Surrogate-model predictions

ML-predicted r²SCAN+rVV10 gives Ra(110) (Im-3m)/Ti5Si3(10-10) (P63/mcm) a work of separation (WoS) of 1.76 J/m².
ML-predicted r²SCAN+rVV10 gives ZrS(001) (P4/nmm)/LiAlGe(110) (F-43m) (remark: this method failed a lab check: work of separation) a work of separation (WoS) of 0.52 J/m².
ML-predicted r²SCAN+rVV10 gives Cu3Al(100) (Pmmn)/TlInSe2(110) (I4/mcm) (remark: this method failed a lab check: work of separation) a work of separation (WoS) of 1.05 J/m².
ML-predicted r²SCAN+rVV10 gives Mo3B2(100) (P4/mbm)/Ta3B2(100) (P4/mbm) a work of separation (WoS) of 8.17 J/m².
ML-predicted r²SCAN+rVV10 gives P-3m1 ZrS2(0001) on Fdd2 Ba3P4(010) a work of separation (WoS) of 0.69 J/m².
ML-predicted r²SCAN+rVV10 predicts that W(100) (Im-3m)/Ba3V2O8(01-12) (R-3m) (remark: this method failed a lab check: work of separation) has a work of separation (WoS) of 1.47 J/m².
ML-predicted r²SCAN+rVV10 predicts that SrHg(100) (Pm-3m)/ZnAl2O4(100) (Fd-3m) (remark: this method failed a lab check: work of separation) has a work of separation (WoS) of 2.87 J/m².
ML-predicted r²SCAN+rVV10 gives VIr3(100) (Pm-3m)/ZrS(001) (P4/nmm) a work of separation (WoS) of 2.69 J/m².
ML-predicted r²SCAN+rVV10 gives As2Te3(001) (C2/m)/CaIn2P2(0001) (P63/mmc) a work of separation (WoS) of 1 J/m².
ML-predicted r²SCAN+rVV10 gives MoSe2(0001) (P63/mmc)/Ge2ON2(110) (Cmc21) a work of separation (WoS) of 0.39 J/m².
ML-predicted r²SCAN+rVV10 predicts that TmTl(111) (Pm-3m)/BiOF(001) (P4/nmm) (remark: this method failed a lab check: work of separation) has a work of separation (WoS) of 1.86 J/m².
ML-predicted r²SCAN+rVV10 predicts that YNi2(110) (Fd-3m)/ZnO2H2(001) (P212121) (remark: this method failed a lab check: work of separation) has a work of separation (WoS) of 1.99 J/m².
ML-predicted r²SCAN+rVV10 predicts that CoGe(100) (C2/m)/Al(111) (Fm-3m) has a work of separation (WoS) of 2.75 J/m².
ML-predicted r²SCAN+rVV10 gives TiB2(10-11) (P6/mmm)/Ni2In3(0001) (P-3m1) a work of separation (WoS) of 1.94 J/m².
ML-predicted r²SCAN+rVV10 predicts that WO3(001) (P4/nmm)/Ge2ON2(110) (Cmc21) has a work of separation (WoS) of 0.82 J/m².
ML-predicted r²SCAN+rVV10 gives K(110) on an AlPO4(10−12) substrate (remark: this method failed a lab check: a work of adhesion's change between two substrates) an interfacial cleavage energy of 0.52 J/m².
ML-predicted r²SCAN+rVV10 gives F-43m BAs(100) on Cmcm CaSO4(010) a work of separation (WoS) of 0.35 J/m².
ML-predicted r²SCAN+rVV10 predicts that Hf5Si3(10-11) (P63/mcm)/SrMg2N2(0001) (P-3m1) (remark: this method failed a lab check: work of separation) has a work of separation (WoS) of 2.11 J/m².
ML-predicted r²SCAN+rVV10 gives Rh(111) (Fm-3m)/Bi2MgO6(100) (P42/mnm) (remark: this method failed a lab check: work of separation) a work of separation (WoS) of 3.2 J/m².
ML-predicted r²SCAN+rVV10 predicts that YOF(0001) (R-3m)/Cu2MgSiSe4(010) (Pmn21) has a work of separation (WoS) of 0.36 J/m².
ML-predicted r²SCAN+rVV10 predicts that ThRh3(100) (Pm-3m)/ZnAl2Te4(100) (I-4) (remark: this method failed a lab check: work of separation) has a work of separation (WoS) of 2.64 J/m².
ML-predicted r²SCAN+rVV10 predicts that Pd(001) on VSi2(0001) (C40 structure) (remark: this method has passed no lab check, and failed one on pairs that react) has an interfacial cleavage energy of 4.54 J/m².
ML-predicted r²SCAN+rVV10 gives Ir(111) (Fm-3m)/CdSe(11-20) (P63mc) (remark: this method failed a lab check: work of separation) a work of separation (WoS) of 1.55 J/m².
ML-predicted r²SCAN+rVV10 predicts that Ti3Ge(110) (I-4)/SrTe(100) (Fm-3m) (remark: this method failed a lab check: work of separation) has a work of separation (WoS) of 1.08 J/m².